These calculated values have been blurred a little, so none is exact

formula & space group & case & method & remark & result \\
\hline
monoclinic ZrO2 & - & N at an O site beside Ca on the Zr site & approximate HSE06 & the host may rearrange around Ca_Zr–N_O(0); the host may rearrange around Ca_Zr(0) & neutral complex dissociation energy 2.45 eV \\
HfZrO4 & Pc & Y substituting for Zr and one Y atom in place of a host Zr atom on neighbouring sites, an ordered alloy & approximate HSE06 & - & binding energy (positive if they attract) (Y_Zr(-1) + Y_Zr(-1) → Y_Zr–Y_Zr(-2)) -0.45 eV \\
β-SiC & - & complex of substitutional N on the C sublattice and a C vacancy & approximate HSE06 & - & charge-neutral pair binding energy 0.55 eV \\
monoclinic Ga2O3 & - & Zn on Ga's site next to a vacancy of Ga & approximate HSE06 & Zn_Ga–v_Ga can rearrange into a lower defect; v_Ga can rearrange into a lower defect & E_B (neutral) 0.51 eV \\
baddeleyite-type HfO2 & - & one Sc atom in place of a host Hf atom as a nearest neighbour of Sn on the Hf sublattice & approximate HSE06 & - & binding energy, neutral complex from neutral partners -0.17 eV \\
cubic Y2O3 & - & Ca_Y-N_O pair & approximate HSE06 & - & charge-conserving binding energy for Ca_Y(-1) + N_O(+4) → Ca_Y–N_O(+3) 1.4 eV \\
cubic In2O3 & - & vacancy on the O site beside a missing In atom & approximate HSE06 & - & binding energy of the neutral pair 3 eV \\
alpha-Al2O3 & R-3c & C on O's site next to C on O's site & approximate HSE06 & C_O–C_O(-4) may not be converged; a level of C_O–C_O may be missing & Fermi-level-dependent binding energy at the conduction band's bottom -0.22 eV \\
zinc-blende GaAs & F-43m & Se-on-As substitution adjacent to Te on the As sublattice & approximate HSE06 & - & neutral complex dissociation energy 0 eV \\
wurtzite AlN & - & Ca replacing an Al atom paired with S in place of one N atom & approximate HSE06 & - & energy lowering upon pairing, Ca_Al(+1) + S_N(+1) → Ca_Al–S_N(+2) 0.28 eV \\
zinc-blende SiGe & - & substitutional B on the Si site in the first coordination shell of the Sn-on-Ge substitution, an ordered alloy & approximate HSE06 & B_Si–Sn_Ge(-1) can rearrange into a lower defect; B_Si(-1) can rearrange into a lower defect; Sn_Ge(0) can rearrange into a lower defect & binding energy (positive if they attract) (between neutral defects) 0.21 eV \\
cubic Sc2O3 & Ia-3 & complex of Zr at a Sc site and Zr substituting for Sc & approximate HSE06 & - & binding energy (positive if they attract) (Fermi level at the host's own trapped hole's level) -0.07 eV \\
crystalline InGaZnO4, with Ga and Zn ordered in rows & - & Li_Zn-V_Zn complex & approximate HSE06 & - & binding energy associated with Li_Zn(-1) + v_Zn(-2) → Li_Zn–v_Zn(-3) -0.7 eV \\
hexagonal GaN & - & germanium substituting for gallium next to lithium on the gallium site & approximate HSE06 & - & binding energy (positive if they attract) (Ge_Ga(+1) + Li_Ga(0) → Ge_Ga–Li_Ga(+1)) 0.54 eV \\
Si-I & - & B_Si-Te_Si complex & approximate HSE06 & - & reaction energy gain for B_Si(-1) + Te_Si(+1) → B_Si–Te_Si(0) 0.75 eV \\
hafnon (HfSiO4) & - & P on Si's site next to Y on Hf's site & approximate HSE06 & - & binding energy (attraction positive) for P_Si(+1) + Y_Hf(0) → P_Si–Y_Hf(+1) 0.1 eV \\
Cu2O & Pn-3m & Zn on Cu's site next to Zn on Cu's site & approximate HSE06 & the host may rearrange around Zn_Cu–Zn_Cu(-1) & binding energy (positive if they attract) (Zn_Cu(-1) + Zn_Cu(0) → Zn_Cu–Zn_Cu(-1)) 1.03 eV \\
rutile GeO2 & - & As on Ge's site next to N on O's site & approximate HSE06 & - & binding energy (Fermi level at mid-gap) 0.59 eV \\
ZB InP & - & C occupying one P site next to a vacancy left by a missing In atom & approximate HSE06 & C_P–v_In(+1) can rearrange into a lower defect; C_P–v_In can rearrange into a lower defect; v_In(0) can rearrange into a lower defect; the host may rearrange around v_In(0); v_In can rearrange into a lower defect & fixed-charge binding energy (q = +1) 2.1 eV \\
hexagonal La2O3 & - & Ge atom occupying a La site paired with substitutional N on the O sublattice & approximate HSE06 & Ge_La–N_O(+6) may not be converged; the host may rearrange around N_O(+5); N_O(+5) may not be converged & complex binding energy, Ge_La(+1) + N_O(+5) → Ge_La–N_O(+6) 0.75 eV \\
alpha-quartz SiO2 & - & extra Cu atom between lattice sites with one Sn atom in place of a host Si atom as its nearest neighbour & approximate HSE06 & - & binding energy in the neutral charge state 1.55 eV \\
zinc-blende AlAs & F-43m & V_As defect and interstitial H on neighbouring sites & approximate HSE06 & - & neutral-state association energy 2.64 eV \\
rock-salt MgO & - & B on Mg's site next to a vacancy of O & approximate HSE06 & B_Mg–v_O can rearrange into a lower defect & stabilization energy of the pair in B_Mg(+1) + v_O(0) → B_Mg–v_O(+1) 0.36 eV \\
fluorite CaF2 & - & extra H atom between lattice sites next to interstitial H & approximate HSE06 & - & equilibrium binding energy at mid-gap 1.34 eV \\